Surrogate-model predictions

Task: estimate the estimated HSE06 result for Cl on the C sublattice paired with substitutional Al on the Si site at nearest-neighbour distance in 4H-SiC (P63mc) (remark: shallow levels aren't counted).
Answer: transition level above valence band (0/-1) 2.94 eV

Q: What does ML-estimated HSE06 give for the nearest-neighbour configuration of W substituting for Hf and a single H interstitial in polar orthorhombic HfO2 (remark: shallow levels aren't counted)?
A: The transition level for +1/0 relative to the VBM is 3.82 eV.